Learned estimates of DFT results (not first-principles results).

Within ML-r2SCAN, a (112)-oriented ThNb2GeH6 surface (I4/mmm, no. 139) is found to have an E_vac − EF of 3.75 eV.
Within ML-r2SCAN, WFe5Si4 (P4/mmm) is found to have an ωp of 3.18 eV.